Surrogate-model predictions

tetragonal Sm$_{2}$O$_{2}$Te(101) covered by B2 ThTe(110) was studied in ML-predicted r2SCAN+rVV10 (remark: this method failed a lab check: work of separation), where its separation work equals 1.39 J/m².

chalcopyrite MgGeP$_{2}$(001) covered by cubic VFeSb(100) was studied in ML-predicted r2SCAN+rVV10, where its separation work equals 2.41 J/m².